Rough figures, taken from calculations and perturbed at random

With approximate HSE06, we obtain for a complex of S replacing a N atom and Zn in place of one Al atom in wurtzite AlN (P63mc) a thermodynamic +1/0 level above the valence band of 0.29 eV.
Calculations on the Si_Hf-Y_Hf pair in monoclinic HfO2 with approximate HSE06 (remark: the host may rearrange around Si_Hf–Y_Hf(+1)) yield a (+1/0) level measured from the valence band maximum of 0.11 eV.
Calculations on one N atom in place of a host O atom in the first coordination shell of one Ga atom in place of a host Hf atom in HfZrO4 (Pc) (an ordered alloy) with approximate HSE06 yield a location of ε(+1/-2) above the valence band edge of 2.11 eV.
Calculations on Ge on Al's site next to Ge on Al's site in α-Al2O3 with approximate HSE06 yield an energy of the 0/-2 transition above the valence band top of 6.05 eV.
With approximate HSE06, we obtain for Si substituting for Y beside a Ca_Y substitution in bixbyite Y2O3 a transition level above valence band (+1/0) of 1.67 eV.
Calculations on substitutional Sn on the Si sublattice paired with an extra, interstitial Fe atom in diamond cubic Si with approximate HSE06 yield a +1/0 ionization level above the VBM of 1.03 eV.
Calculations on P in place of one Si atom in hafnon, HfSiO4 with approximate HSE06 (remark: some electrons of P_Si(-3) may be the host's own) yield a -1/-3 ionization level above the VBM of 6.93 eV.
With approximate HSE06, we obtain for a nearest-neighbor pair of a Mg atom occupying a Si site and Al substituting for Si in 4H-SiC (remark: at or just beyond a band edge in HSE06) a +1/0 ionization level above the VBM of -0.13 eV.
Calculations on a V_Ga vacancy beside In at a Ga site in wurtzite GaN with approximate HSE06 (remark: In_Ga–v_Ga can rearrange into a lower defect) yield a 0/-1 thermodynamic level (from VBM) of 1.05 eV.
Calculations on the Hf_Ga-Ti_Ga complex in β-Ga2O3 with approximate HSE06 yield a transition level above valence band (+2/+1) of 2.73 eV.
With approximate HSE06, we obtain for the Si_As substitutional defect with a single Si atom replacing As as its nearest neighbour in zinc-blende GaAs (F-43m) a position of the 0/-1 level above the VBM of 0.64 eV.
Calculations on the Nb_Sn substitutional defect paired with Sb occupying one Sn site at nearest-neighbour distance in tetragonal rutile SnO2 with approximate HSE06 (remark: at or just beyond a band edge in HSE06) yield a +1/0 level relative to the VBM of 3.45 eV.
With approximate HSE06, we obtain for silicon in place of one indium atom next to the indium vacancy in In0.5Ga0.5As, with In and Ga in alternate (001) planes (the real alloy is mostly random) a ε(-1/-2) above the valence band maximum of -0.01 eV.
With approximate HSE06, we obtain for F on O's site next to Ga on Zr's site in monoclinic ZrO2 (P21/c) a location of ε(+1/0) above the valence band edge of 0.95 eV.
With approximate HSE06, we obtain for a complex of a Hf atom occupying a Si site and a F_i interstitial in α-quartz SiO2 (remark: the host may rearrange around Hf_Si–F_i(0); Hf_Si–F_i can rearrange into a lower defect) a location of ε(0/-1) above the valence band edge of 1.82 eV.
With approximate HSE06, we obtain for one N atom in place of a host O atom as a nearest neighbour of the Zn monovacancy in crystalline InGaZnO4, with Ga and Zn ordered in rows (remark: N_O–v_Zn(-3) can rearrange into a lower defect; N_O–v_Zn can rearrange into a lower defect; at or just beyond a band edge in HSE06) a thermodynamic -2/-3 level above the valence band of 3.53 eV.